Surrogate-model predictions

crystal, method, interfacial work of separation [J m⁻²]
zinc telluride (111)A with a potassium oxide (111) overlayer, surrogate r2SCAN+rVV10, 0.83
dicalcium stannide (001) with a potassium bromate (112̄0) overlayer, surrogate r2SCAN+rVV10, 1.2